Compound  Symmetry  Case  Functional  Remark  Result
RhSrAsO  P4/nmm, no. 129  -  ML-r²SCAN  -  ω_p 2.63 eV
amorphous Sb46Ge35Se19  -  -  ML-r²SCAN with HSE06's shift  a learned potential made the glass; this method failed a lab check  estimated Tauc gap energy E_T 0.27 eV
amorphous Zr0.84Y0.13Ba0.03O1.905  -  -  ML-r²SCAN+rVV10  a learned potential made the glass  density ρ 5.46 g/cm3
Ir2RuNi  Pmmm, no. 47  -  ML-r²SCAN  -  ω_p 6.40 eV
Mg3AcSb3  R-3, no. 148  Sb vacancy defect (v(Sb))  ML-r²SCAN with HSE06 band edges  further charges may be stable  (0/−1) thermodynamic transition level above the valence band edge 1.31 eV
ZnAg5Pd6  P4/mmm, no. 123  (100) surface plane  ML-r²SCAN  -  E_vac − E_F 4.60 eV
Pnma TiSi(110) on Cmcm AgCuS(001)  -  -  ML-r²SCAN+rVV10 with HSE06 band edges  this method failed a lab check  E_c − E_F at the interface 0.68 eV
Ca4MgSe5  C2/m, no. 12  -  ML-HSE  -  estimated band-gap energy 3.07 eV
P-1 HfZrO4(001) [baddeleyite (001)] on R-3c Ga2O3(0001)  -  -  ML-r²SCAN+rVV10 with HSE06 band edges  -  valence band offset (film relative to the substrate) -0.14 eV
Sn5AlK  P1, no. 1  -  ML-r²SCAN  -  isotopically pure average lattice thermal conductivity at 300 K (r2SCAN, BTE) 0.83 W/mK
crystalline Zr3Ti on Al2O3  -  -  ML-r²SCAN  a learned potential made the glass  unrelaxed W_sep 4.11 J m⁻²
LiNiGaAl  I-4m2  -  ML-r²SCAN  -  average linear thermal expansivity at T = 300 K 17.1 ppm/°C